Estimates for ideal, clean interfaces

surrogate r2SCAN+rVV10 gives Ti5Si4(001) grown on SrNb4O6(001) an interfacial work of separation of 1.81 J/m2.
surrogate r2SCAN+rVV10 predicts that MgSiN2(010) grown on Ca2Ta2O7(100) has an interfacial work of separation of 1.49 J/m2.
surrogate r2SCAN+rVV10 predicts that NdPt2(100) grown on TaRu(110) has an interfacial work of separation of 3.99 J/m2.
surrogate r2SCAN+rVV10 predicts that NbAs(001) grown on HfGe2(010) has an interfacial work of separation of 4.22 J/m2.
surrogate r2SCAN+rVV10 predicts that ScSb(100) grown on ZrSiO4(110) (remark: this method failed a lab check: work of separation) has an interfacial work of separation of 0.61 J/m2.
surrogate r2SCAN+rVV10 predicts that TaNi3(001) grown on Ag3Sn(100) has an interfacial work of separation of 2.9 J/m2.
surrogate r2SCAN+rVV10 gives the Pb(001)–C49-type TiSi2(010) interface (remark: this method has passed no lab check, and failed one on pairs that react) an interfacial work of separation of 1.3 J/m2.
surrogate r2SCAN+rVV10 gives the Ni(001)–ZrC(110) interface (remark: this method has passed no lab check, and failed one on pairs that react) an interfacial work of separation of 4.62 J/m2.
surrogate r2SCAN+rVV10 predicts that Sc3InN(100) grown on GdInO3(10-10) (remark: this method failed a lab check: work of separation) has an interfacial work of separation of 3.25 J/m2.
surrogate r2SCAN+rVV10 predicts that GaS(0001) grown on CaAgP(0001) has an interfacial work of separation of 0.53 J/m2.
surrogate r2SCAN+rVV10 gives Ni3N(0001) grown on TiB2(10-11) an interfacial work of separation of 4.54 J/m2.
surrogate r2SCAN+rVV10 predicts that Tm(10-11) grown on Ti5Si3(0001) has an interfacial work of separation of 2.92 J/m2.
surrogate r2SCAN+rVV10 predicts that Ti3SiC2(0001) grown on 6H SiC(0001)B (remark: this method failed a lab check: work of separation) has an interfacial work of separation of 6.31 J/m2.
surrogate r2SCAN+rVV10 gives Nb4N5(100) grown on Fe(110) an interfacial work of separation of 2.78 J/m2.
surrogate r2SCAN+rVV10 gives I41/a HfGeO4(001) on Pnma PbBr2(100) an interfacial work of separation of 0.35 J/m2.
surrogate r2SCAN+rVV10 gives Ti3O(0001) grown on NbGa3(001) an interfacial work of separation of 4.2 J/m2.